Output of a DFT surrogate for materials that may not exist (not calculations):

Nb₃GeC₂ (No. 194) was studied in ML-r2SCAN meta-GGA, where its energy width ΔE of the hyperbolic window equals 0.000 eV.